Surrogate-model predictions

formula & functional & remark & work of separation [J/m²] \\
\hline
P63/mmc Ta3AlC2(0001) on P4/mmm TaRu(110) & surrogate r2SCAN+rVV10 & - & 5.4 \\
TiIr3(100) grown on WS2(0001) & surrogate r2SCAN+rVV10 & this method failed a lab check: work of separation & 1.8 \\
P63mc CdS(10-10) on F-43m InAs(100) & surrogate r2SCAN+rVV10 & - & 0.6 \\
NiGe(011) grown on KErTe2(10-11) & surrogate r2SCAN+rVV10 & this method failed a lab check: work of separation & 0.7 \\
NiAl(111) grown on TiS3(001) & surrogate r2SCAN+rVV10 & this method failed a lab check: work of separation & 1.7 \\
MgAu(110) grown on Cd(0001) & surrogate r2SCAN+rVV10 & - & 1.3 \\
TiB2(10-12) grown on Cu3Au(100) & surrogate r2SCAN+rVV10 & - & 3.7 \\
P6/mmm YCu5(0001) on P-3m1 Sb2Te(0001) & surrogate r2SCAN+rVV10 & - & 1.5 \\
Ni3Ge(100) grown on Sr3Ti2O7(001) & surrogate r2SCAN+rVV10 & this method failed a lab check: work of separation & 1.4 \\
MgAu(100) grown on LiCl(100) & surrogate r2SCAN+rVV10 & this method failed a lab check: work of separation & 0.4 \\
ZnFe2O4(111) grown on Ge2ON2(100) & surrogate r2SCAN+rVV10 & - & 2.5 \\
Zr2Ni(101) grown on Ba4Sb2O(001) & surrogate r2SCAN+rVV10 & this method failed a lab check: work of separation & 1.4 \\
HfN(100) grown on MnIr(110) & surrogate r2SCAN+rVV10 & - & 3.2 \\
PdHg(101) grown on Hf2Te(001) & surrogate r2SCAN+rVV10 & - & 1.5 \\
Ti6O(10-10) grown on SmRh(110) & surrogate r2SCAN+rVV10 & - & 3.4 \\
Pt2Si(112) grown on KZnF3(110) & surrogate r2SCAN+rVV10 & this method failed a lab check: work of separation & 0.6 \\